These calculated values have been blurred a little, so none is exact

* baddeleyite-type HfO2, N on O's site next to Ta on Hf's site: approximate HSE06 complex binding energy for total charge -2 0.55 eV
* bixbyite In2O3 [Ia-3], extra, interstitial O atom next to an O atom at an interstitial site: approximate HSE06 neutral-state association energy 0.49 eV
* β-Ga2O3, Ca substituting for Ga next to Mg on the Ga site: approximate HSE06 stabilization energy of the pair in Ca_Ga(-1) + Mg_Ga(0) → Ca_Ga–Mg_Ga(-1) -0.27 eV
* diamond cubic Si [Fd-3m], Mn atom at an interstitial site beside Au in place of one Si atom: approximate HSE06 neutral binding energy 2.08 eV
* 4H-SiC, nearest-neighbour pair of a single C interstitial and the B_C substitutional defect: approximate HSE06 defect-pair binding energy for B_C(-1) + C_i(0) → B_C–C_i(-1) 0.87 eV
* α-quartz SiO2, first-neighbour pair formed by Al occupying one Si site and the H interstitial: approximate HSE06 binding energy at E_F = the valence band's top 0.51 eV
* wurtzite GaN, 1NN complex of the H interstitial with S substituting for N: approximate HSE06 complex binding energy for total charge 0 0.78 eV
* monoclinic ZrO2 [P21/c], Mg on Zr's site next to Nb on Zr's site: approximate HSE06 (remark: the host may rearrange around Mg_Zr–Nb_Zr(+2); the host may rearrange around Mg_Zr(+1)) binding energy associated with Mg_Zr(+1) + Nb_Zr(+1) → Mg_Zr–Nb_Zr(+2) 0.34 eV
* α-Al2O3, substitutional N on the O sublattice paired with Zr in place of one Al atom: approximate HSE06 binding energy (positive if they attract) (between neutral defects) 4.46 eV
* litharge-type SnO, K on Sn's site next to K on Sn's site: approximate HSE06 fixed-charge binding energy for K_Sn(-1) + K_Sn(-1) → K_Sn–K_Sn(-2) 0.06 eV
* 2H-AlN, Ge on the Al sublattice in the first coordination shell of a single Y atom replacing Al: approximate HSE06 binding energy, neutral complex from neutral partners 0.07 eV
* α-quartz GeO2 [P3121], Al_Ge-F_O complex: approximate HSE06 (remark: Al_Ge–F_O(-2) is lower with its parts further apart) binding energy (positive if they attract) (Fermi level at the conduction band's bottom) -0.68 eV
* C-type Y2O3, Ge substituting for Y as a nearest neighbour of the Al-on-Y substitution: approximate HSE06 (remark: the host may rearrange around Al_Y–Ge_Y(+3)) binding energy (positive if they attract) (Fermi level at the host's own trapped hole's level) 0.33 eV
* Hf0.5Zr0.5O2 in hafnia's polar orthorhombic form, with Hf and Zr in alternate (001) planes, first-neighbour pair formed by the O monovacancy and La occupying one Zr site: approximate HSE06 binding energy of the pair in charge state -1 0.3 eV
* zinc-blende CdTe, complex of gallium in place of one cadmium atom and gallium substituting for cadmium: approximate HSE06 energy gain upon Ga_Cd(+1) + Ga_Cd(+1) + 2 e⁻ → Ga_Cd–Ga_Cd(0) 0.46 eV
* zinc-blende GaAs, O at a site normally held by As and O at a site normally held by As on neighbouring sites: approximate HSE06 (remark: the host may rearrange around O_As–O_As(0); the host may rearrange around O_As(-1)) binding energy (positive if they attract) (O_As(-1) + O_As(+1) → O_As–O_As(0)) 1.5 eV
* anatase (TiO2), Mg on Ti's site next to a vacancy of O: approximate HSE06 (remark: Mg_Ti–v_O(+2) is lower with its parts further apart; the host may rearrange around Mg_Ti–v_O(+2)) charge-conserving binding energy for Mg_Ti(0) + v_O(+2) → Mg_Ti–v_O(+2) -0.27 eV
* MgO [Fm-3m], Ti_Mg substitutional defect adjacent to Na occupying one Mg site: approximate HSE06 E_B (neutral) 5.07 eV
* Si2N2O [Cmc21], Al_Si-V_O complex: approximate HSE06 fixed-charge binding energy (q = -1) 0.51 eV
* rutile SnO2, In at a site normally held by Sn and the In-on-Sn substitution side by side: approximate HSE06 binding energy (positive if they attract) (Fermi level at mid-gap) -0.53 eV
* zinc-blende ZnTe, Al on Zn's site next to interstitial H: approximate HSE06 stabilization energy of the pair in Al_Zn(+1) + H_i(+1) → Al_Zn–H_i(+2) -0.13 eV
* B4 ZnO, Li at a site normally held by Zn directly beside the Mg-on-Zn substitution: approximate HSE06 (remark: a level of Li_Zn(0) may be missing; Li_Zn probably holds its hole too weakly here) binding energy (positive if they attract) (Li_Zn(0) + Mg_Zn(0) → Li_Zn–Mg_Zn(0)) 0.63 eV
* zinc-blende GaP [F-43m], complex of nitrogen on the phosphorus site and a vacant gallium site: approximate HSE06 (remark: N_P–v_Ga can rearrange into a lower defect; v_Ga can rearrange into a lower defect) equilibrium binding energy at mid-gap 0.74 eV
* crystalline InGaZnO4, with Ga and Zn ordered in rows, vacancy on the Zn sublattice as a nearest neighbour of substitutional Sn on the Ga site: approximate HSE06 (remark: the host may rearrange around v_Zn(0)) binding energy in the neutral charge state 2.56 eV
* β-Si3N4 [P63/m], nearest-neighbour configuration of an extra O atom between lattice sites and one O atom in place of a host N atom: approximate HSE06 (remark: the host may rearrange around O_i(-2)) binding energy of the complex formed via O_N(+1) + O_i(-2) → O_N–O_i(-1) 3.23 eV
* hexagonal La2O3 [P-3m1], F on O's site next to Sr on La's site: approximate HSE06 complex binding energy for total charge 0 0.23 eV
* zinc-blende ZnSe, In_Zn-Li_Zn pair: approximate HSE06 binding energy (positive if they attract) (between neutral defects) 3.28 eV
* SiGe, ordered as zinc blende (the real alloy is random), P atom occupying a Ge site beside C on the Si site: approximate HSE06 (remark: C_Si–P_Ge(-1) can rearrange into a lower defect; C_Si(0) can rearrange into a lower defect) defect-pair binding energy for C_Si(0) + P_Ge(+1) + 2 e⁻ → C_Si–P_Ge(-1) 0.32 eV